Machine-learning estimates, not calculations

Q: What does ML-predicted r2SCAN+rVV10 give for ZrSi₂(001)/Ni₃Ge(100)?
A: The work per unit area to separate the interface into two free surfaces is 4.83 J/m².

Q: What does ML-predicted r2SCAN+rVV10 give for AuZn(100)/NbRu(110)?
A: The work per unit area to separate the interface into two free surfaces is 3.53 J/m².

Q: What does ML-predicted r2SCAN+rVV10 give for a Ce(111)/La-terminated La₂SiO₅(010) stack (remark: this method failed a lab check: a work of adhesion's change between two substrates)?
A: The reversible work per unit area to separate the interface into two free surfaces is 1.42 J/m².

Task: estimate the ML-predicted r2SCAN+rVV10 result for YPd₃(111)/SnSe₂(0001) (remark: this method failed a lab check: work of separation).
Answer: work per unit area to separate the interface into two free surfaces 1.69 J/m²

Task: estimate the ML-predicted r2SCAN+rVV10 result for Pnma Ir2Si(010) on Fm-3m Rh(110).
Answer: work per unit area to separate the interface into two free surfaces 4.63 J/m²

Q: What does ML-predicted r2SCAN+rVV10 give for tetragonal MoO₂(001)/PtAl(100)?
A: The work per unit area to separate the interface into two free surfaces is 2.44 J/m².

Q: What does ML-predicted r2SCAN+rVV10 give for ScSi(001)/NbPd₃(001)?
A: The work per unit area to separate the interface into two free surfaces is 3.34 J/m².

Q: What does ML-predicted r2SCAN+rVV10 give for CrO₂(100)/cubic ZnS(110) (remark: this method failed a lab check: work of separation)?
A: The work per unit area to separate the interface into two free surfaces is 0.46 J/m².

Q: What does ML-predicted r2SCAN+rVV10 give for HfB₂(0001)/HfIr₃(110)?
A: The work per unit area to separate the interface into two free surfaces is 6.6 J/m².

Q: What does ML-predicted r2SCAN+rVV10 give for ScB₂(101̄1)/RuAl(110)?
A: The work per unit area to separate the interface into two free surfaces is 3.98 J/m².

Q: What does ML-predicted r2SCAN+rVV10 give for SnS₂(0001)/MoO₃(100)?
A: The work per unit area to separate the interface into two free surfaces is 0.15 J/m².

Task: estimate the ML-predicted r2SCAN+rVV10 result for VTc(110)/TiO₂(110) (P4₂/mnm) (remark: this method failed a lab check: work of separation).
Answer: work per unit area to separate the interface into two free surfaces 2.23 J/m²